## Mg5Ta3C8 (space group R-3m)
ML-DFT-r2SCAN results
product of resistivity and electron mean free path along the most favourable axis: 13.7 ×10⁻¹⁶ Ω m²

## Sn5Bi3 (space group P63/mcm)
ML-r2SCAN+rVV10 results
product of resistivity and electron mean free path along the most favourable axis: 16.2 ×10⁻¹⁶ Ω m²

## Y2SiSb (space group R-3m)
ML-r2SCAN+rVV10 results
product of resistivity and electron mean free path along the most favourable axis: 20.5 ×10⁻¹⁶ Ω m²

## In11SnAs2 (space group P4/nmm, tetragonal)
ML-DFT-r2SCAN results
product of resistivity and electron mean free path along the most favourable axis: 11.9 ×10⁻¹⁶ Ω m²

## Ru5MgAl6 (space group P-1)
ML-DFT-r2SCAN results
product of resistivity and electron mean free path along the most favourable axis: 19.6 ×10⁻¹⁶ Ω m²

## Hf6CrZn2 (space group P-62m, hexagonal)
ML-DFT-r2SCAN results
product of resistivity and electron mean free path along the most favourable axis: 11.0 ×10⁻¹⁶ Ω m²

## V3NiAu (space group I4mm)
ML-DFT-r2SCAN results
product of resistivity and electron mean free path along the most favourable axis: 12.2 ×10⁻¹⁶ Ω m²

## Ga4Ni56AgSn3 (space group P3m1, trigonal)
ML-DFT-r2SCAN results
product of resistivity and electron mean free path along the most favourable axis: 10.9 ×10⁻¹⁶ Ω m²

## VMnAs (space group Pnma, orthorhombic)
ML-DFT-r2SCAN results
product of resistivity and electron mean free path along the most favourable axis: 30.1 ×10⁻¹⁶ Ω m²

## AuSi2S (space group R-3m)
ML-DFT-r2SCAN results
product of resistivity and electron mean free path along the most favourable axis: 16.1 ×10⁻¹⁶ Ω m²

## HfZrMn3Ga2Cu (space group Cmc21, orthorhombic)
ML-DFT-r2SCAN results
product of resistivity and electron mean free path along the most favourable axis: 26.4 ×10⁻¹⁶ Ω m²

## Ba4In9Ga4Pt2 (space group P2/c)
ML-DFT-r2SCAN results
product of resistivity and electron mean free path along the most favourable axis: 22.5 ×10⁻¹⁶ Ω m²

## La3Cu7Si2 (space group R-3m, rhombohedral)
ML-DFT-r2SCAN results
product of resistivity and electron mean free path along the most favourable axis: 16.9 ×10⁻¹⁶ Ω m²

## VCo5Ca (space group P4/mmm, tetragonal)
ML-DFT-r2SCAN results
product of resistivity and electron mean free path along the most favourable axis: 12.1 ×10⁻¹⁶ Ω m²

## SrMgPtGa2 (space group Imm2, orthorhombic)
ML-DFT-r2SCAN results
product of resistivity and electron mean free path along the most favourable axis: 11.5 ×10⁻¹⁶ Ω m²

## Sc3Ag2Zn7 (space group R-3m, rhombohedral)
ML-DFT-r2SCAN results
product of resistivity and electron mean free path along the most favourable axis: 11.3 ×10⁻¹⁶ Ω m²

## GeW2S6 (space group C2/m, monoclinic)
ML-r2SCAN+rVV10 results
product of resistivity and electron mean free path along the most favourable axis: 27.8 ×10⁻¹⁶ Ω m²

## Pt5SnSi (space group P4/mmm, tetragonal)
ML-DFT-r2SCAN results
product of resistivity and electron mean free path along the most favourable axis: 35.5 ×10⁻¹⁶ Ω m²

## Pt2YGe (space group Pmmn)
ML-DFT-r2SCAN results
product of resistivity and electron mean free path along the most favourable axis: 14.3 ×10⁻¹⁶ Ω m²

## ErZr7V4Pd4 (space group P-6m2, hexagonal)
ML-DFT-r2SCAN results
product of resistivity and electron mean free path along the most favourable axis: 21.0 ×10⁻¹⁶ Ω m²

## Pr4Cu3Bi8 (space group P42/n, tetragonal)
ML-DFT-r2SCAN results
product of resistivity and electron mean free path along the most favourable axis: 17.1 ×10⁻¹⁶ Ω m²

## Sr2Ni11Te2Pd13Rh4 (space group P-4m2, tetragonal)
ML-DFT-r2SCAN results
product of resistivity and electron mean free path along the most favourable axis: 15.5 ×10⁻¹⁶ Ω m²

## Ta8Ti12Sn5Rh5C10 (space group P-3m1, trigonal)
ML-DFT-r2SCAN results
product of resistivity and electron mean free path along the most favourable axis: 18.0 ×10⁻¹⁶ Ω m²

## SrCa2Y2InGa4Cu2 (space group C2/m, monoclinic)
ML-DFT-r2SCAN results
product of resistivity and electron mean free path along the most favourable axis: 19.7 ×10⁻¹⁶ Ω m²

## MgIr5Zn2 (space group I4/mmm, tetragonal)
ML-DFT-r2SCAN results
product of resistivity and electron mean free path along the most favourable axis: 11.1 ×10⁻¹⁶ Ω m²

## Sr2Mn3Zn3Ge4 (space group P63/mmc, hexagonal)
ML-DFT-r2SCAN results
product of resistivity and electron mean free path along the most favourable axis: 30.9 ×10⁻¹⁶ Ω m²

## YCuAu4Ga2 (space group R-3m, rhombohedral)
ML-DFT-r2SCAN results
product of resistivity and electron mean free path along the most favourable axis: 10.5 ×10⁻¹⁶ Ω m²

## Bi12P5N5F2 (space group P1, triclinic)
ML-r2SCAN+rVV10 results
product of resistivity and electron mean free path along the most favourable axis: 72 ×10⁻¹⁶ Ω m²

## Ni2GaAl3 (space group P-4m2, tetragonal)
ML-DFT-r2SCAN results
product of resistivity and electron mean free path along the most favourable axis: 7.8 ×10⁻¹⁶ Ω m²

## La3Sr4Ca4 (space group C2/m)
ML-DFT-r2SCAN results
product of resistivity and electron mean free path along the most favourable axis: 39.0 ×10⁻¹⁶ Ω m²

## CaMgIn4 (space group Immm)
ML-DFT-r2SCAN results
product of resistivity and electron mean free path along the most favourable axis: 14.9 ×10⁻¹⁶ Ω m²

## LaZnSn (space group P63mc, hexagonal)
ML-DFT-r2SCAN results
product of resistivity and electron mean free path along the most favourable axis: 51.0 ×10⁻¹⁶ Ω m²